Learned estimates of DFT results:

[ML-r²SCAN and HSE06] ClO₃SeY (Pnma, no. 62): ion-clamped dielectric constant = 3.00
[an ML model of a dielectric-dependent hybrid with spin–orbit coupling] junction between Ba₀.₅Sr₀.₅Hf₀.₇₅Ti₀.₂₅O₃ and La₀.₅Y₀.₅ScO₃ (substrate: K₀.₅Na₀.₅NbO₃(001)) (remark: this method failed a lab check): conduction band offset ΔEc (positive if lower in Ba₀.₅Sr₀.₅Hf₀.₇₅Ti₀.₂₅O₃) = 1.93 eV